At the ML-r²SCAN level, Al in Pd at 450 K shows a free energy of grain boundary segregation of -0.18 eV.
According to ML-r²SCAN, B in the Al matrix (T = 900 K) has a free energy of grain boundary segregation of -0.75 eV.
According to ML-r²SCAN, Ge in the Cu matrix (T = 450 K) has a free energy of grain boundary segregation of -0.40 eV.
At the ML-r²SCAN level, Sn in the Ru matrix (T = 700 K) shows a free energy of grain boundary segregation of -0.69 eV.